Learned estimates of DFT results (not first-principles results).

Calculations on Ba7Pb8V2O10F23 (Cmmm) with ML-r2SCAN+U yield an enthalpy of formation of -3.02 eV per atom.
Calculations on Sr2SmMgN3 (P21) with ML-r2SCAN meta-GGA yield an enthalpy of formation of -1.00 eV per atom.